Approximate values: calculated results with some random noise added.

[approximate r2SCAN (VASP, unrelaxed, k points: 2)] The segregation energy relative to the bulk for gallium replacing silicon at site 4 (surrounded by 2 Co and 3 Si) in atomic plane 2 of sample 1 of an amorphous Co0.50Si0.50 contact on silicon is -0.5 eV.
Our approximate r2SCAN (Ansatz, unrelaxed) estimate of the segregation energy relative to the bulk for the P-on-Si defect in atomic layer 4 (site 2, next to 4 Si atoms) of the Si/amorphous Co0.50Si0.50 junction, sample 1 is -0.88 eV.
Going by approximate r2SCAN (VASP, unrelaxed), the segregation energy relative to the bulk for substitutional P on Ge site 6 (7 Ti, 1 Ge and 1 Si neighbors) in the amorphous Ti0.50(Si,Ge)0.50 contact film on Si0.5Ge0.5 (sample 4) should be -1.16 eV.
Note that the approximate r2SCAN (Ansatz, unrelaxed, spin orbit: False) segregation energy relative to the bulk for Si0.5Ge0.5 contacted by amorphous Ti0.50(Si,Ge)0.50 (sample 19) with In in place of Ge at site 3 of plane 2 (neighboring atoms: 2 Ge, 2 Si) is -0.8 eV.
Evaluating the segregation energy relative to the bulk for B for Si in plane 2 (site 1, with 4 Si as neighbours) at a contact of amorphous Ni0.50Si0.50 on Si, sample 1 with approximate r2SCAN (VASP, relaxed) gives -0.9 eV.
In the approximate r2SCAN (VASP, relaxed) description of As for Si in the film (site 10, with 4 Ti and 4 Si as neighbours) at a contact of amorphous Ti0.50Si0.50 on Si, sample 6, the segregation energy relative to the bulk is -0.68 eV.
Entry for the P impurity occupying Si site 1 in the amorphous Ti0.50Si0.50 contact film on Si (sample 4, neighbouring atoms: 1 Ti and 3 Si): approximate HSE06 + spin-orbit coupling segregation energy relative to the bulk = about -0.9 eV.
Evaluating the segregation energy relative to the bulk for Sb_Si at the a-Ni0.50(Si,Ge)0.50/Si0.5Ge0.5 contact (sample 4, plane 2, site 4, neighbors: 1 Ni, 2 Ge, 2 Si) with approximate r2SCAN (VASP, relaxed) gives about -1.1 eV.
The segregation energy relative to the bulk obtained with approximate r2SCAN (VASP, unrelaxed, cells: 4, spin orbit: False) for the Sb-on-Si defect in atomic layer 3 (site 1, next to 4 Si atoms) of the Si/amorphous Ti0.50Si0.50 junction, sample 17 is about -0.34 eV.
For the In-on-Si defect in atomic layer 4 (site 2, next to 4 Si atoms) of the Si/amorphous Ti0.50Si0.50 junction, sample 3, we find the approximate r2SCAN (VASP, relaxed, force limit: 0.01, spin orbit: False) segregation energy relative to the bulk to be about -0.8 eV.
Applied to Ga substituting for Si in atomic plane 3 of the interface between amorphous Ti0.62(Si,Ge)0.38 and Si0.5Ge0.5 (site 1, 4 Si nearest neighbours, sample 3), approximate HSE06 + spin-orbit coupling gives the segregation energy relative to the bulk as about 0.04 eV.
If approximate r2SCAN (VASP, unrelaxed, k points: 4, spin orbit: False) is used for Si0.5Ge0.5 contacted by amorphous Ni0.50(Si,Ge)0.50 (sample 2) with Sn in place of Ge at site 4 of plane 2 (neighboring atoms: 2 Ge, 2 Si), the resulting segregation energy relative to the bulk is 0.1 eV.
